Surrogate-model predictions

cubic Cr(100) on cubic Cs(111)
functional: surrogate r2SCAN+rVV10
work per unit area to separate the interface into two free surfaces: 0.49 J m⁻²

cubic ScPt(110) on monoclinic MoO2(10-1)
functional: surrogate r2SCAN+rVV10
work per unit area to separate the interface into two free surfaces: 2.81 J m⁻²